At the ML-HSE level, C on Sb's site in Ga3AlSb4 in P-43m (remark: further charges may be stable) shows an acceptor ionization energy (-/0) of 0.03 eV.
At the ML-r²SCAN with HSE06 band edges level, a Ba-for-N substitution in orthorhombic zinc germanium nitride in Pna2_1 (remark: further charges may be stable) shows an acceptor ionization energy (-/0) of 2.64 eV.
According to ML-HSE, Au on S's site in Cu2ZnSiSe2S2 in C2 (remark: further charges may be stable) has an acceptor ionization energy (-/0) of 1.02 eV.
According to ML-r²SCAN with HSE06 band edges, a Fe-for-Y substitution in trigonal yttrium trifluoride in P-3c1 (remark: further charges may be stable) has an acceptor ionization energy (-/0) of 5.10 eV.
According to ML-r²SCAN with HSE06 band edges, a vacancy on the N sublattice in hexagonal yttrium hexacyanocobaltate in P6_3/mmc (remark: further charges may be stable) has an acceptor ionization energy (-/0) of 4.39 eV.
According to ML-DD-RSH-CAM, Nb on Sn's site in Ba2SnTe2Se2 in P21/m (remark: further charges may be stable) has an acceptor ionization energy (-/0) of 1.41 eV.
According to ML-r²SCAN with HSE06 band edges, a Mg-for-Pu substitution in orthorhombic plutonium(IV) oxide in Pbca (remark: further charges may be stable) has an acceptor ionization energy (-/0) of 0.64 eV.
At the ML-r²SCAN with HSE06 band edges level, a vacancy on the Al sublattice in hexagonal BABF in P6_3/m (remark: further charges may be stable) shows an acceptor ionization energy (-/0) of 2.02 eV.
At the ML-r²SCAN+rVV10 with HSE06 band edges level, a Li-for-Cd substitution in tetragonal MgCd2ZnSe4 in I-4 (remark: further charges may be stable) shows an acceptor ionization energy (-/0) of 0.33 eV.
At the ML-r²SCAN with HSE06 band edges level, interstitial O in CaMg(CO3)2 in R-3 (remark: further charges may be stable) shows an acceptor ionization energy (-/0) of 3.10 eV.
At the ML-DD-RSH-CAM level, a P-for-S substitution in orthorhombic BaHgSnS4 in Fdd2 (remark: further charges may be stable) shows an acceptor ionization energy (-/0) of 1.76 eV.
According to ML-r²SCAN+rVV10 with HSE06 band edges, a vanadium-for-Ag substitution in orthorhombic TmAgSe2 in P2_12_12_1 (remark: further charges may be stable; 4f levels left out) has an acceptor ionization energy (-/0) of 1.90 eV.
According to ML-HSE, Ni on Mo's site in IrMoSe4 in Cm (remark: further charges may be stable) has an acceptor ionization energy (-/0) of 0.50 eV.
According to ML-HSE, Al on Sn's site in Mg2Sn2As3P in C2 (remark: further charges may be stable) has an acceptor ionization energy (-/0) of 0.02 eV.
According to ML-r²SCAN with HSE06 band edges, an Al-for-Ge substitution in orthorhombic barium digermanate in Pnma (remark: further charges may be stable) has an acceptor ionization energy (-/0) of 1.68 eV.
According to ML-HSE, P on N's site in C9H7AgN2 in P21 (remark: further charges may be stable) has an acceptor ionization energy (-/0) of 3.29 eV.
At the ML-HSE level, Se on the P site in orthorhombic Ag4P3Se4 in Pnma (remark: further charges may be stable) shows an acceptor ionization energy (-/0) of 1.13 eV.
According to ML-r²SCAN with HSE06 band edges, N on O's site in La2O2Te in I4/mmm (remark: further charges may be stable) has an acceptor ionization energy (-/0) of 0.07 eV.
At the ML-HSE level, O vacancy in NaTa2AgGe2O10 in Pnc2 (remark: further charges may be stable) shows an acceptor ionization energy (-/0) of 3.52 eV.
According to ML-HSE, F vacancy in Ce3Se2SF3 in P21/m (remark: further charges may be stable) has an acceptor ionization energy (-/0) of 2.22 eV.
According to ML-HSE, O on F's site in Sr3ZrF10 in Cmcm (remark: further charges may be stable) has an acceptor ionization energy (-/0) of 3.84 eV.
According to ML-HSE, a vacancy on the Ag sublattice in tetragonal Ag2InBS4 in I-4 (remark: further charges may be stable) has an acceptor ionization energy (-/0) of 0.08 eV.
According to ML-r²SCAN with HSE06 band edges, a N-for-S substitution in monoclinic Sr2P2S6 in P2_1/c (remark: further charges may be stable) has an acceptor ionization energy (-/0) of 1.29 eV.
According to ML-r²SCAN with HSE06 band edges, an Al-for-Sn substitution in triclinic potassium orthostannate in P-1 (remark: further charges may be stable) has an acceptor ionization energy (-/0) of 2.45 eV.
At the ML-r²SCAN+rVV10 with HSE06 band edges level, a vacancy on the S sublattice in rhombohedral Na4Cr3NpS8 in R-3m (remark: further charges may be stable) shows an acceptor ionization energy (-/0) of 1.83 eV.
According to ML-HSE, a Nb-for-Zr substitution in monoclinic zirconium oxide in P2_1/c (remark: further charges may be stable) has an acceptor ionization energy (-/0) of 4.38 eV.
At the ML-DD-RSH-CAM level, a N-for-O substitution in hexagonal BaGeTeO6 in P-6c2 (remark: further charges may be stable) shows an acceptor ionization energy (-/0) of 4.54 eV.
At the ML-r²SCAN with HSE06 band edges level, interstitial In in orthorhombic sodium hexafluoroindate in Pna2_1 (remark: further charges may be stable) shows an acceptor ionization energy (-/0) of 6.68 eV.
At the ML-HSE level, a Zr-for-Y substitution in orthorhombic Y2ZnS4 in Pnma (remark: further charges may be stable) shows an acceptor ionization energy (-/0) of 3.25 eV.
At the ML-r²SCAN with HSE06 band edges level, a Sc-for-H substitution in monoclinic C9H6OS in Pc (remark: further charges may be stable) shows an acceptor ionization energy (-/0) of 2.89 eV.
At the ML-HSE level, an O-for-S substitution in orthorhombic strontium thioaluminate in Fddd (remark: further charges may be stable) shows an acceptor ionization energy (-/0) of 4.49 eV.
At the ML-r²SCAN with HSE06 band edges level, a Si-for-Nb substitution in monoclinic lutetium niobate in C2/c (remark: further charges may be stable) shows an acceptor ionization energy (-/0) of 1.15 eV.